Surrogate-model predictions

We ran estimated r²SCAN+rVV10 on the YCu5 (0001)/NiTiO3 (0001) interface (remark: this method failed a lab check: work of separation) and found that its interface separation energy is 2.39 J/m².
We ran estimated r²SCAN+rVV10 on the Pb (001)/Y-terminated aluminium diboride-structured YB2 (11−21) interface (remark: this method has passed no lab check, and failed one on pairs that react) and found that its work of interfacial separation per unit area is 1.45 J/m².
We ran estimated r²SCAN+rVV10 on the BaAg2 (011)/bcc W (100) interface and found that its interface separation energy is 2.3 J/m².
When the Ti2Se (010)/Nb4O5 (201) interface is calculated with estimated r²SCAN+rVV10, the interface separation energy is 2.51 J/m².
We ran estimated r²SCAN+rVV10 on the Cr2AlC (0001)/PdCu3 (110) interface and found that its interface separation energy is 4 J/m².
When the AlGaAs2 (001) [zincblende (100)]/tetragonal ZrO2 (001) interface is calculated with estimated r²SCAN+rVV10, the interface separation energy is 0.49 J/m².
When the Sn (110)/IrSi (011) interface is calculated with estimated r²SCAN+rVV10, the interface separation energy is 1.85 J/m².
We ran estimated r²SCAN+rVV10 on the TiGe2 (111)/BaPd (010) interface and found that its interface separation energy is 1.45 J/m².
When Fm-3m Rh(111) on P-3m1 CaCd2As2(10-11) is calculated with estimated r²SCAN+rVV10 (remark: this method failed a lab check: work of separation), the interface separation energy is 2.1 J/m².
We ran estimated r²SCAN+rVV10 on the bcc W (110)/Cr3Si (110) interface and found that its interface separation energy is 6.47 J/m².
We ran estimated r²SCAN+rVV10 on the Fe (100)/V3B2 (110) interface and found that its interface separation energy is 5.38 J/m².
We ran estimated r²SCAN+rVV10 on I41/amd Sn(110) on Fdd2 Ba3P4(010) (remark: this method failed a lab check: work of separation) and found that its interface separation energy is 0.87 J/m².